Rough figures, taken from calculations and perturbed at random.

Approximate HSE06 | vacancy-assisted diffusion of substitutional N on O sites in garnet Y₃Al₅O₁₂ (1- charge state) (remark: At the highest saddle the closed shell isn't the lowest electronic state) | barrier to migration in the [1 1̄ 1̄] direction | about 3.4 eV
The entry for diffusion of interstitial C in β-Ga₂O₃ (4+ charge state) records the approximate r2SCAN barrier to migration in the [0 1 0] direction as about 1.28 eV.
Note that the approximate r2SCAN energy barrier for migration within the (0 0 1) plane for diffusion of interstitial H in 4H-SiC (1- charge state) is 2.5 eV.
This section concerns diffusion of interstitial Ni in θ-Al₂O₃ (2+ charge state, unpaired electrons: 2), whose barrier to migration in the [0 1 0] direction in approximate HSE06 is about 0.06 eV.
System: diffusion of interstitial Al in α-quartz SiO₂ (3+ charge state); functional: approximate r2SCAN; barrier to migration in the [0 0 1] direction: about 0.39 eV.
With approximate HSE06, the three-dimensional migration energy for diffusion of interstitial Ta in diamond-cubic Si (neutral charge state, unpaired electrons: 1) (remark: If the spin changes on the way, to 3 unpaired electrons, the barrier in r2SCAN could be as low as 2.43 eV; If the spin changes on the way, to 3 unpaired electrons, the barrier in HSE06 could be as low as 2.36 eV) is about 2.3 eV.
Note that the approximate r2SCAN barrier to migration in the [0 0 1] direction for vacancy-assisted diffusion of substitutional Ta on Ge sites in rutile GeO₂ (3- charge state) is 4.22 eV.
If approximate HSE06 is used for F migration by the interstitial mechanism in La2O3 (P-3m1, hexagonal, charge -1), the resulting energy barrier for migration within the (0 0 1) plane is about 1.33 eV.
Question: For Br migration by the interstitial mechanism in La2O3 (P-3m1, hexagonal, charge -1), what is the energy barrier for migration within the (0 0 1) plane in approximate r2SCAN? Answer: about 1.20 eV.
If you need the barrier to migration in the [1 1̄ 1] direction for diffusion of interstitial Na in garnet Y₃Al₅O₁₂ (1+ charge state), approximate r2SCAN gives 0.25 eV.
